# Learned estimates of DFT results for materials that may not exist (not calculations)

ML-r²SCAN+rVV10 with HSE06 band edges predicts that a Cl-on-Te substitution (ClTe) in tetragonal AgCuSnTe4Zn [I-4, #82] (remark: further charges may be stable) has a (0/-1) defect level above the top of the valence band of 0.4 eV.

ML-RPBE predicts that the (100) surface of TiPd2Cu [Pmmn] has an E_ads of CO (RPBE) of -1.0 eV.

ML-r²SCAN gives a Ru3Au/amorphous HfO2 stack (remark: a learned potential made the glass) an unrelaxed interfacial separation energy per unit area of 1.2 J/m2.

ML-HSE06 gives Sr3Pa2VO9 [P-3m1] an estimated VBM–CBM gap of 1.7 eV.

ML-r²SCAN gives the (001) surface of Li2SbSe3 [P-1] an E_surf of 0.2 J/m2.

ML-r²SCAN predicts that MnPd3 [P63/mmc] has a shear modulus of 47 GPa.

ML-r²SCAN+rVV10 with HSE06 band edges predicts that a film of Cd(0001) on ZrO2(001) (tetragonal zirconia type) has a Schottky barrier height for electrons of 0.8 eV.

an ML model of the study of a defect (r²SCAN, against HSE06's band edges, with one trapped carrier's self-interaction removed) gives Co on Al's site in AlN [P63mc] (remark: further charges may be stable) an energy of formation of the defect with the Fermi energy at the gap centre, in the growth limit that favours it of 2.3 eV.

ML-r²SCAN predicts that the (010) facet of orthorhombic GdGaO3 (gadolinium gallium oxide) [Pnma, #62] has an E_vac − E_VBM of 5.9 eV.

ML-r²SCAN+rVV10 gives melt-quenched amorphous Zr0.67Mg0.33O1.67 (remark: a learned potential made the glass) a gravimetric density of 4.9 g/cc.

ML-HSE06 predicts that monoclinic F7PSr [Pm, #6] has an estimated VBM–CBM gap of 9.0 eV.

ML-r²SCAN gives tetragonal Ta4CrGa intermetallic [P4/mcc, #124] an ωp of 2.6 eV.

ML-r²SCAN predicts that the (001) facet of tetragonal VAl14 intermetallic [P42/mnm, #136] has a WF of 4.2 eV.

ML-HSE06 on a learned potential's paths predicts that Vac_K migration in cubic K2HgTe (potassium mercury telluride) [Fm-3m, #225] (ion charge: 3, path: the easiest) has a diffusion energy barrier of 0.3 eV.

ML-r²SCAN+rVV10 gives CdInCuI3Br [Cm] a CBM effective mass of 0.5 m_0.

ML-r²SCAN+rVV10 gives melt-quenched amorphous WInOx (W:In = 57:43) (remark: a learned potential made the glass) an E_form of -2.1 eV atom⁻¹.